Machine-learning estimates, not calculations

Task: estimate the estimated r²SCAN+rVV10 result for the NiAl (110)/AgAlO$_2$ (10$\bar{1}$0) interface (remark: this method failed a lab check: work of separation).
Answer: work of separation (WoS) 1.71 J m⁻²

Q: What does estimated r²SCAN+rVV10 give for F-43m ZnS(110) on Cmcm CaPtO3(110)?
A: The work of separation (WoS) is 1.75 J m⁻².

Q: What does estimated r²SCAN+rVV10 give for P63/mmc Zr(0001) on R-3 ZnPdF6(0001) (remark: this method failed a lab check: work of separation)?
A: The work of separation (WoS) is 8.14 J m⁻².

Q: What does estimated r²SCAN+rVV10 give for P6/mmm YCu5(11-21) on Pbcn FeAl3Si2(110)?
A: The work of separation (WoS) is 3.3 J m⁻².

Q: What does estimated r²SCAN+rVV10 give for La(111) on HfN(110) (rock salt structure) (remark: this method has passed no lab check, and failed one on pairs that react)?
A: The interfacial cleavage energy is 3.14 J m⁻².

Task: estimate the estimated r²SCAN+rVV10 result for Pm-3m LaSn3(100) on F-43m BeS(100) (remark: this method failed a lab check: work of separation).
Answer: work of separation (WoS) 1.5 J m⁻²

Q: What does estimated r²SCAN+rVV10 give for W(110) on TiAl-ended Ti3AlN(001) (antiperovskite structure) (remark: this method has passed no lab check, and failed one on pairs that react)?
A: The interfacial cleavage energy is 4.19 J m⁻².

Task: estimate the estimated r²SCAN+rVV10 result for the V (111)/Ba$_2$ZnBi$_2$ (011) interface (remark: this method failed a lab check: work of separation).
Answer: work of separation (WoS) 1.92 J m⁻²